{"compound": "Na5InO4", "space_group": "Immm", "method": "ML-r²SCAN+rVV10", "crystal binding energy relative to isolated atoms [eV per atom]": 3.55}
{"compound": "AgAl3As2Te2", "space_group": "P-4m2", "system": "for T = 300 K", "method": "ML-r²SCAN+rVV10", "lattice contribution to the thermal diffusivity [mm²/s]": 2.04}
{"compound": "Er2Sn2O7 (erbium stannate)", "space_group": "P4_12_12", "method": "ML-r²SCAN shifted to the HSE06 gap", "RI at 589 nm (polarization ⊥ c)": 1.96}
{"compound": "MgCd(SO4)2", "space_group": "P-3", "method": "ML-r²SCAN shifted to the HSE06 gap", "long-wavelength index of refraction": 1.62}
{"compound": "WCoMn", "space_group": "Imm2", "method": "ML-DFT (r2SCAN)", "inverse volume compressibility [GPa]": 205}
{"compound": "Hf3AlGa2C2", "space_group": "P3m1", "method": "ML-DFT (r2SCAN)", "electrical resistivity times electron MFP [×10⁻¹⁶ Ω m²]": 18.7}
{"compound": "Mg2RhIn2", "space_group": "Ibam", "method": "ML-DFT (r2SCAN)", "unscreened Drude plasma energy [eV]": 5.00}
{"compound": "CaGe3", "space_group": "P6_3/mmc", "method": "ML-DFT (r2SCAN)", "vibrational Helmholtz free energy at 100 K [meV atom⁻¹]": 18.4}
{"compound": "KNaSeO", "space_group": "P-62m", "method": "ML-r²SCAN+rVV10 and r²SCAN", "highest thickness-shear piezoelectric coupling K² [%]": 0.9}
{"compound": "Cr2Cu2Se2S7O7", "space_group": "C2/c", "system": "for T = 300 K", "method": "ML-r²SCAN+U", "ω at 90% κ_ph accumulation [cm-1]": 138}
{"compound": "In2CuRhO4", "space_group": "P2/m", "method": "ML-DFT (r2SCAN)", "inverse volume compressibility [GPa]": 147}
{"compound": "Sr2Cr2OTe2F2", "space_group": "I4/mmm", "method": "ML-r²SCAN+U and HSE06", "integrated molar absorption coefficient of the strongest IR band [km/mol]": 1460}
{"compound": "Mg12Zr2Al3Sn4Au5", "space_group": "Cmmm", "method": "ML-DFT (r2SCAN)", "maximum plasma frequency [eV]": 4.23}
{"compound": "MnBi6O11", "space_group": "P-1", "method": "ML-DD-r²SCANH with spin-orbit coupling", "DD-r2SCANH minimum direct gap minus fundamental gap [eV]": 0.079}
{"compound": "Sr3Bi2Te9As6P4", "space_group": "P1", "method": "ML-r²SCAN+rVV10", "θ_D [K]": 178}
{"compound": "Nb8TlVW3C8", "space_group": "Pmmm", "method": "ML-DFT (r2SCAN)", "elastic tensor component C11 [GPa]": 490}